Throughout this document, values are a machine-learned model's estimates of what the named functional would produce, not calculations or measurements. Some random noise has been added.

Note that the ML-predicted HSE pair binding energy for the nearest-neighbour pair of tellurium on the Se sublattice and an extra niobium atom on the monolayer in ML MoSe2 (remark: all defects neutral) is 0.4 eV.
In this work, the relaxed adhesion energy (work per area to split the interface, minimized over which surface keeps the impurity) for TiN (001) on Mo2C (111) with carbon at a dose of 7.5e14 cm^-2 trapped beneath the film (remark: this method has passed no lab check, and failed one on pairs that react) at the ML-predicted r²SCAN+rVV10 level is 1.7 J/m^2.
ML-predicted HSE interstitial-to-cluster binding energy for a vacancy whose nearest neighbours include four Mg in Ge with one tungsten atom in an interstitial position attached (remark: all defects neutral): about 2.59 eV.
In the case of Se on O's site next to interstitial Nb in rutile SnO2 (P42/mnm), the binding energy Eb (neutral pair from neutral constituents, positive means attraction) from ML-predicted HSE is -0.1 eV.
Estimated association energy (neutral defects, > 0 is attractive) for the Zn interstitial adjacent to Nb incorporated on the Si sublattice in zinc-blende GeSi (alloy with ordered site occupancy) (ML-predicted HSE): about 3.3 eV.
Entry for a substitutional tin atom at the boundary between SiGe (100) and a film of NiGe (MnP type) (remark: an idealized interface): ML-predicted r²SCAN dopant segregation energy (positive if the dopant prefers the semiconductor interior to every interface site) = about -0.18 eV.
Next is a pair made of substitutional Ru and a Zn interstitial (Ru_Ge–Zn_i) in germanium (Ge), where ML-predicted HSE puts the pair binding energy for neutral pair from neutral constituents (> 0 is attractive) at about 1.9 eV.
This section concerns the (Be<sub>Ge</sub> + Ru<sub>i</sub>) complex in diamond-cubic germanium (#227), whose binding energy for neutral pair from neutral constituents (positive if bound) in ML-predicted HSE is 1.7 eV.
We consider an extra palladium atom between lattice sites at an interface site in the amorphous Sc0.8Y0.2O1.5/Si (100) stack (remark: an idealized interface; a learned potential made the glass), for which the ML-predicted r²SCAN segregation energy (final minus initial energy as the dopant leaves the semiconductor interior for the best interface site) is -0.6 eV.
Question: For a single lithium interstitial at the boundary between Si (111) and a film of HfGe (FeB type) (remark: an idealized interface), what is the dopant segregation energy (best interface site relative to the semiconductor interior, negative if the interface is preferred) in ML-predicted r²SCAN? Answer: -0.5 eV.
Note on the Ag (111)/Si2N2O (010) junction incorporating 1.2e15 hydrogen atoms per square centimetre (remark: not checked against measurements): work of separation after relaxation with ML-predicted r²SCAN is about 0.05 J/m^2.
Modelling one beryllium atom in place of a host Si atom at the interface of SiGe (100) with an overlayer of MnSi (remark: an idealized interface) with ML-predicted r²SCAN, one finds that the interface segregation energy (lowest-energy interface site minus semiconductor bulk site) is about -1.5 eV.
The short answer is that the ML-predicted r²SCAN relaxed work of adhesion for Cu (001) on V2C (111) with 2.2 fluorine atoms per square nanometre trapped beneath the film (remark: not checked against measurements) is 1.7 J/m^2.
Our ML-predicted HSE estimate of the E$_{bind}$ (neutral pair from neutral constituents, energy released on pairing) for the silicon-rhenium pair (Si$_\text{S}$–Re$_\text{Zn}$) in zincblende zinc sulphide (F-43m, No. 216) is 4.38 eV.
Within ML-predicted r²SCAN+rVV10, the work of separation (relaxed, with the impurity staying on whichever surface gives the lower energy) for a film of W (110) on B-terminated ScB2 (11-21) with nitrogen impurities at 2.4e14 cm⁻² at the interface (remark: this method has passed no lab check, and failed one on pairs that react) comes to 4.5 J/m^2.
The short answer is that the ML-predicted HSE binding energy (positive if they attract) (between neutral defects) for the complex formed by a substitutional yttrium impurity at the germanium site and an interstitial palladium atom (Y_Ge–Pd_i) in rutile GeO2 is 3.5 eV.
According to ML-predicted HSE, the complex binding energy (neutral pair from neutral constituents, > 0 is attractive) for a pair made of nickel at an interstitial site and substitutional zinc (Ni_{i}–Zn_{Si}) in diamond cubic silicon equals about 1.40 eV.
The segregation energy (final minus initial energy as the dopant leaves the semiconductor interior for the best interface site) obtained with ML-predicted r²SCAN for the Te_Si substitutional defect at the junction of VN and Si (111) (remark: an idealized interface) is -1.2 eV.
